formula	space group	system	method	remark	result
Ir1 N2 O1 V1	Pna21	-	ML-r2SCANh	-	predicted band gap 0.76 eV
Ni1 O6 Pt1 Sb1	P42nm	neutral Ni vacancy (V_Ni), Ni-rich chemical potentials	ML-r2SCAN+U	-	formation energy 5.28 eV
film of AuMo on ZrO2	-	-	ML-r2SCAN meta-GGA	a learned potential made the glass	unrelaxed work of separation 1.28 J/m²
Mg2Mn2SiSn3O12	P-1	-	ML-r2SCAN+U	-	mean electron effective mass 0.36 electron masses
Ba1 Cu1 O8 Se2	P-1	-	ML-r2SCAN meta-GGA	-	formation energy -1.27 eV per atom
zinc cadmium rhodium oxide (ZnCdRh4O8)	Fd-3m	O vacancy (V_O)	ML-HSE06 hybrid DFT	further charges may be stable	transition level above valence band (0/-1) 2.14 eV
Ba1 O6 Pd1 Te1	P312	-	ML-r2SCAN meta-GGA	-	formation energy -1.49 eV per atom
amorphous Se0.65Ge0.18Te0.17	-	-	ML-r2SCAN with HSE06's shift	a learned potential made the glass; this method failed a lab check	predicted Tauc gap 1.33 eV
copper manganese tin oxide (Cu2MnSn2O8)	C2	-	ML-r2SCAN+U	without LO-TO splitting	highest zone-center phonon frequency 679 cm⁻¹
RuAl(110) contact to 1L PbI2	-	-	ML-r2SCAN+rVV10	-	unrelaxed work of separation 1.23 J/m²
(010) C11H11CuNO7 surface	P-1	-	ML-r2SCAN+rVV10	-	surface energy 0.23 J/m²
BaCaAuBi	F-43m	(311) surface	an ML model of the study of adsorption in HSE06 (starting from r2SCAN's structures)	-	adsorption energy of H by HSE06 -0.06 eV